Machine-learning estimates, not calculations

monoclinic HfO2 (P21/c), Nb on Hf's site next to interstitial Cu
functional: ML-predicted HSE06
remark: shallow levels aren't counted
transition level (0/2-) above E_v: 5.13 eV

BN (F-43m), Ag on B's site next to Nb on B's site
functional: ML-estimated HSE06
remark: shallow levels aren't counted
donor level (+/0) above E_v: 1.43 eV

quartz (O2Si) (No. 154), nearest-neighbor Sc(Si)–B(Si) pair
functional: ML-predicted HSE06
remark: shallow levels aren't counted
double acceptor level (-/2-) above E_v: 3.65 eV

beta-Si3N4 (P63/m), Mg on Si's site next to interstitial N
functional: estimated HSE06
remark: shallow levels aren't counted
transition level (3-/5-) above E_v: 4.73 eV

aluminum nitride (AlN), nearest-neighbor Ta(Al)–As(N) pair
functional: ML-estimated HSE06
remark: shallow levels aren't counted
acceptor ionization energy (0/-): 5.32 eV

gallium nitride (GaN), nearest-neighbor Lu(Ga)–Li(Ga) pair
functional: ML-predicted HSE06
remark: shallow levels aren't counted
double acceptor level (-/2-) above E_v: 1.24 eV

rhombohedral perovskite AlLaO3, nearest-neighbor Al(i)–Na(La) pair
functional: ML-predicted HSE06
remark: shallow levels aren't counted
donor level (+/0) above E_v: 5.02 eV

Si, nearest-neighbor Sb(Si)–Cd(Si) pair
functional: estimated HSE06
remark: shallow levels aren't counted
donor level (+/0) above E_v: 0.12 eV

4H-CSi, nearest-neighbor Si(C)–Au(Si) pair
functional: ML-predicted HSE06
remark: shallow levels aren't counted
double acceptor level (-/2-) above E_v: 2.34 eV

m-O2Zr, nearest-neighbor Cl(i)–W(Zr) pair
functional: surrogate HSE06
remark: shallow levels aren't counted
triple acceptor level (2-/3-) above E_v: 5.16 eV

α-Al2O3, nearest-neighbor S(O)–C(Al) pair
functional: ML-HSE06
remark: shallow levels aren't counted
transition level (3+/+) above E_v: 1.44 eV

rutile O2Ti, nearest-neighbor H(i)–Si(Ti) pair
functional: estimated HSE06
remark: shallow levels aren't counted
donor level (+/0) above E_v: 3.17 eV

bixbyite O3Y2, nearest-neighbor In(Y)–Ge(Y) pair
functional: estimated HSE06
remark: shallow levels aren't counted
double donor level (2+/+) above E_v: 0.4 eV

gallium arsenide (GaAs), nearest-neighbor Mg(Ga)–Cu(Ga) pair
functional: ML-estimated HSE06
remark: shallow levels aren't counted
double acceptor level (-/2-) above E_v: 0.43 eV

A-type La2O3, nearest-neighbor Cl(i)–Sr(La) pair
functional: ML-HSE06
remark: shallow levels aren't counted
donor level (+/0) above E_v: 0.69 eV

magnesium oxide (MgO), nearest-neighbor Hf(Mg)–Fe(Mg) pair
functional: estimated HSE06
remark: shallow levels aren't counted
double donor level (2+/+) above E_v: 4.95 eV